crystal	method	remark	effective gate work function φm,eff [eV]
amorphous ZrO2 covered by Zr3Nb	ML-r²SCAN	a learned potential made the glass; this method failed a lab check	3.73
amorphous ZrO2 covered by HfLu	ML-r²SCAN	a learned potential made the glass; this method failed a lab check	3.61